# Predictions of a model fitted to DFT (not simulated directly)

When orthorhombic ZnGaO4B (Pnma) is calculated with ML-r2SCAN meta-GGA, the mean electron effective mass is 0.4 electron masses. When monoclinic NpCa2Na3S6 (C2/m) is calculated with ML-r2SCAN+rVV10, the mean electron effective mass is 6 electron masses. When Sr4Tc2S3O8 (P-3) is calculated with ML-HSE06 with spin-orbit coupling where it matters, over all directions, the mean electron effective mass is 3 electron masses. When hexagonal MnNa6Se4 (P6_3mc) is calculated with ML-r2SCAN+U, the mean electron effective mass is 0.3 electron masses. We ran ML-r2SCAN+U on rhombohedral KSbSi2O8 (R-3) and found that its mean electron effective mass is 2.3 electron masses. We ran ML-r2SCAN+rVV10 on monoclinic C8H8F2CoN4S2 (C2/c) and found that its mean electron effective mass is 15 electron masses. We ran ML-r2SCAN+rVV10 on monoclinic Se9H15NO7 (P2_1) and found that its mean electron effective mass is 3 electron masses. When rhombohedral YLi2KBr6 (R3) is calculated with ML-r2SCAN+rVV10, the mean electron effective mass is 7 electron masses. We ran ML-r2SCAN+rVV10 on C4H15NO12Si5 (P21) and found that its mean electron effective mass is 0.7 electron masses. We ran ML-r2SCAN meta-GGA on tetragonal Gd4SrON4 (I4/m) and found that its mean electron effective mass is 0.3 electron masses. We ran ML-r2SCAN meta-GGA on monoclinic Sr3Zr4SnAs8O32 (Cm) and found that its mean electron effective mass is 2.0 electron masses. We ran ML-r2SCAN+rVV10 on triclinic K6Cd4Te6Pb2O3 (P-1) and found that its mean electron effective mass is 0.5 electron masses. When monoclinic ScYRb2Se4 (P2/m) is calculated with ML-r2SCAN+rVV10, the mean electron effective mass is 0.7 electron masses. When Mg2SeS (I-42d) is calculated with ML-r2SCAN+rVV10, the mean electron effective mass is 0.25 electron masses. When rhombohedral Zn7Cs2Se3S5 (R3m) is calculated with ML-r2SCAN+rVV10, the mean electron effective mass is 0.23 electron masses. We ran ML-r2SCAN meta-GGA on rhombohedral PbTl3Rb3O8 (R-3m) and found that its mean electron effective mass is 0.3 electron masses. We ran ML-r2SCAN meta-GGA on orthorhombic Tl2PbZnN6O12 (Fmmm) and found that its mean electron effective mass is 1.9 electron masses. When Cs3AlSe3 (C2/m) is calculated with ML-r2SCAN+rVV10, the mean electron effective mass is 0.3 electron masses. When triclinic C18H21N (P-1) is calculated with ML-HSE06 with spin-orbit coupling where it matters, over all directions, the mean electron effective mass is 5 electron masses. We ran ML-r2SCAN+rVV10 on triclinic C11H11CdNO5 (P-1) and found that its mean electron effective mass is 8 electron masses. When SO3 (Im-3) is calculated with ML-r2SCAN meta-GGA, the mean electron effective mass is 0.7 electron masses. We ran ML-r2SCAN meta-GGA on rhombohedral FeLu4Nd3F24 (R-3) and found that its mean electron effective mass is 48 electron masses. When triclinic C14H38N8NiO12 (P-1) is calculated with ML-r2SCAN+rVV10, the mean electron effective mass is 15 electron masses. We ran ML-r2SCAN+rVV10 on orthorhombic C6H5ClN2O2 (Pna2_1) and found that its mean electron effective mass is 7 electron masses.